Estimated by a model fitted to DFT

hexagonal La2O3, In_La-Fe_i complex by estimated HSE06 (remark: shallow levels aren't counted) -> transition level above valence band (-2/-3) 5.3 eV
ZnSe [F-43m], Fe_Zn + V_Zn complex with charge 0, zinc-blende by estimated r2SCAN -> migration barrier 1.41 eV
rutile GeO2 [P42/mnm], Lu on Ge's site next to Mg on Ge's site by ML-estimated HSE06 (remark: shallow levels aren't counted) -> ε(+1/0) − E_V 0.21 eV
m-HfO2, F on the O sublattice and the Cu-on-Hf substitution side by side by estimated HSE06 (remark: shallow levels aren't counted) -> ε(0/-1) − E_V 1.66 eV
bixbyite In2O3, complex of Na at an In site and a Zn atom occupying an In site by ML-estimated HSE06 -> binding energy for Na_In(-1) + Zn_In(0) → Na_In–Zn_In(-1) 1.12 eV
Hf0.5Zr0.5O2 in hafnia's polar orthorhombic form, with Hf and Zr in alternate (001) planes, first-neighbour pair formed by the Mg-on-Hf substitution and a single Zr vacancy by surrogate HSE06 (remark: shallow levels aren't counted) -> position of the 0/-1 level above the VBM 1.36 eV
SnO2 [P42/mnm], W migration by the interstitial mechanism, rutile, charge +5 by estimated HSE06 -> migration enthalpy 1.48 eV
4H-SiC [P63mc], Ge on Si's site next to interstitial H by surrogate HSE06 -> binding energy for Ge_Si(0) + H_i(+1) → Ge_Si–H_i(+1) 0.14 eV
cubic Y2O3, interstitial Cl atom and the O_i defect on neighbouring sites by surrogate HSE06 -> equilibrium binding energy at the conduction band's bottom -0.16 eV
alpha-Ge, single Mn interstitial immediately neighbouring P occupying one Ge site by ML-HSE06 (remark: shallow levels aren't counted) -> position of the +2/+1 level above the VBM 0.29 eV
AlN, complex of interstitial vanadium and a substitutional W impurity at the Al site by ML-HSE06 (remark: shallow levels aren't counted) -> transition level ε(+6/+5) measured from the VBM 0.59 eV
ZnS [F-43m], vacancy-mediated Ta diffusion, zinc-blende, on Zn's site, paired with a vacancy of Zn, charge +1 by ML-HSE06 -> rate-limiting migration barrier 1.74 eV